Estimates, from a fitted model

Importantly, the ML-estimated ionisation energy of CH6NSiI3 is 6.4 eV.